# Predictions of a model fitted to DFT for real and hypothetical materials (not calculations)

We ran ML-r2SCAN+rVV10 on an YPd3(100)/Sr3As4(010) stack, lattice match 2 and found that its shortest nearest-neighbour distance across the interface is 2.47 Å.

We ran ML-r2SCAN+rVV10 on a ScRh3(100)/SrAs(10-10) stack and found that its shortest nearest-neighbour distance across the interface is 2.43 Å.

When an antimony telluride (0001)/copper gallium diselenide (110) stack is calculated with ML-r2SCAN+rVV10, the shortest nearest-neighbour distance across the interface is 2.97 Å.

When Fm-3m RbCl(100) on Fm-3m Na2O(111) is calculated with ML-r2SCAN+rVV10, the shortest nearest-neighbour distance across the interface is 2.77 Å.

When a titanium monoboride (001)/tungsten carbide (11-20) stack is calculated with ML-r2SCAN+rVV10, the shortest nearest-neighbour distance across the interface is 1.90 Å.

We ran ML-r2SCAN+rVV10 on a BaPd(010)/SrGd2O4(001) stack and found that its shortest nearest-neighbour distance across the interface is 2.63 Å.

When Cmcm TiSi2(010) on F-43m GaN(100) is calculated with ML-r2SCAN+rVV10, the shortest nearest-neighbour distance across the interface is 1.82 Å.

We ran ML-r2SCAN+rVV10 on a tungsten mononitride (10-10)/zirconium digermanide (010) stack, lattice match 2 and found that its shortest nearest-neighbour distance across the interface is 2.19 Å.

When a LaRh(010)/magnesium orthosilicate (010) stack is calculated with ML-r2SCAN+rVV10, the shortest nearest-neighbour distance across the interface is 2.41 Å.

We ran ML-r2SCAN+rVV10 on P63/mmc Sm(0001) on P-3m1 Mg3Nb6O11(11-20) and found that its shortest nearest-neighbour distance across the interface is 2.22 Å.

We ran ML-r2SCAN+rVV10 on a lead(II) oxide (100)/tantalum diboride (0001) stack, lattice match 4 and found that its shortest nearest-neighbour distance across the interface is 2.65 Å.

We ran ML-r2SCAN+rVV10 on a monoclinic alumina(100)/Nb5Se4(110) stack and found that its shortest nearest-neighbour distance across the interface is 2.49 Å.

We ran ML-r2SCAN+rVV10 on a Ba2ZnSb2(011)/tungsten disulfide (0001) stack and found that its shortest nearest-neighbour distance across the interface is 3.12 Å.

When a cadmium(0001)/LuPd(100) stack is calculated with ML-r2SCAN+rVV10, the shortest nearest-neighbour distance across the interface is 2.86 Å.

We ran ML-r2SCAN+rVV10 on I-4 Ti3Ge(101) on Amm2 KNbO3(010) and found that its shortest nearest-neighbour distance across the interface is 1.89 Å.

We ran ML-r2SCAN+rVV10 on a titanium monosilicide (110)/trigonal silicon nitride (10-10) stack, lattice match 2 and found that its shortest nearest-neighbour distance across the interface is 1.84 Å.